- ZrB12/ZnO(10-10): ML-r2SCAN with HSE06 band edges (remark: this method failed a lab check) electron injection barrier -0.28 eV
- PtSn/GaP(100): ML-r2SCAN with HSE06 band edges (remark: this method failed a lab check) electron injection barrier 1.35 eV
- AuCu3/AlN(10-10): ML-r2SCAN with HSE06 band edges (remark: this method failed a lab check) electron injection barrier 3.13 eV
- Sc5Si3/ZnO(000-1): ML-r2SCAN with HSE06 band edges (remark: this method failed a lab check) electron injection barrier -0.02 eV